formula & symmetry & functional & estimated least direct gap [eV] \\
\hline
LiAc3Co2O9 & P321 & ML-r²SCAN+U & 1.38 \\
rhombohedral BaCaGeSe4 & R3, #146 & ML-r²SCAN+rVV10 & 2.18 \\
RbNaAgCuS2 & P-4m2 & ML-HSE06+D3 & 2.34 \\
Ba2H2O & I4/mmm & ML-DFT-HSE06 & 3.17 \\
rhombohedral Sr6TeO6F6 & R-3, #148 & ML-DFT-r2SCAN & 3.72 \\
monoclinic Zn9Ni3Te3WO24 & C2, #5 & ML-DFT-HSE06 & 3.23 \\
monoclinic KNpO2(NO3)3 & C2/c, #15 & ML-DFT-r2SCAN & 1.88 \\
triclinic UAg2B3O9 & P-1, #2 & ML-DFT-r2SCAN & 0.79 \\
rhombohedral TlAgHfCl6 & R3m, #160 & ML-DFT-HSE06 & 4.48 \\
trigonal UNb2Bi2MoO12 & P312, #149 & ML-r²SCANh & 1.61 \\
Hg2Ni3TeO8 & P4332 & ML-r²SCAN+U & 0.73 \\
cubic Ca4Cr3InF20 & P23, #195 & ML-DFT-HSE06 & 5.51 \\
Cs3Rb3BaCdGe4Br18 & P1 & ML-r²SCAN+rVV10 & 2.00 \\
tetragonal Rb2ZrAs2 & P42/mcm, #132 & ML-DFT-HSE06 & 1.11 \\
orthorhombic Tl2ThTe3 & Pnma, #62 & ML-DFT-HSE06 & 1.60 \\
trigonal RbZr2N3 & P-3m1, #164 & ML-DFT-HSE06 & 2.99 \\